Estimates for ideal, clean interfaces

We ran ML-r2SCAN+rVV10 on the VB (101) (CrB type)–Zr (0001) interface (remark: this method has passed no lab check, and failed one on pairs that react) and found that its reversible work per unit area to separate the interface into two free surfaces is 4.25 J m-2.
When Sr(111) on K-ended KMgF3(001) (cubic perovskite structure) is calculated with ML-r2SCAN+rVV10 (remark: this method failed a lab check: a work of adhesion's change between two substrates), the reversible work per unit area to separate the interface into two free surfaces is 0.27 J m-2.
When NdCd (110) grown on Ba3SnO (110) is calculated with ML-r2SCAN+rVV10, the work per unit area to separate the interface into two free surfaces is 1.06 J m-2.
We ran ML-r2SCAN+rVV10 on DyH2 (111) grown on BaTiF6 (11-20) (remark: this method failed a lab check: work of separation) and found that its work per unit area to separate the interface into two free surfaces is 1.04 J m-2.